ML-DFT (r2SCAN) predicts that the GaSb(110)/CaSi interface has an interfacial energy σ of -0.28 J/m^2.

ML-DFT (r2SCAN) gives the S impurity in Cu at T = 700 K a free energy of solute segregation to grain boundaries of -0.96 eV.

ML-r2SCAN+rVV10 predicts that a-Sb26Ge13Si61 (remark: a learned potential made the glass) has a formation energy of 0.22 eV/atom.

ML-r2SCAN+U+rVV10 gives the (-123) surface of BaC8O4F4·4H2O [P-1, triclinic] (from the bulk band edges) an E_vac − E_VBM of 6.64 eV.

ML-r2SCAN+rVV10 predicts that In2Si2O5(OH)4 in bilayer form (remark: this method failed a lab check) has a work of separation W_sep of 0.426 J/m^2.

ML-DFT (r2SCAN) predicts that Rh on InAlP2(110) has an interfacial energy σ of -1.30 J/m^2.

ML-r2SCAN+rVV10 with HSE06 band edges predicts that a perovskite CaSnO3(001)/half-Heusler HoNiSb(110) heterostructure (remark: 4f levels left out) has a valence band offset of CaSnO3 with respect to HoNiSb of -3.66 eV.

ML-DFT (r2SCAN) gives ZnPd2Ba4 [Cm, monoclinic] a rigidity modulus of 7.9 GPa.

ML-DFT (PBEsol) predicts that the (110) surface of IrTi3 [Pm-3n, cubic] has a work function φ of 3.46 eV.

ML-r2SCAN+U gives U3K4Si4O17 [Cm, monoclinic] an effective mass of electrons of 11.2 m_e.

ML-DFT (r2SCAN) predicts that an In3Cr electrode on HfO2 (remark: a learned potential made the glass; this method failed a lab check) has a metal gate effective work function of 3.94 eV.

ML-DFT (r2SCAN) gives Pt2Ag10Ga14AlMn [P-3m1, trigonal] a rigidity modulus of 22.6 GPa.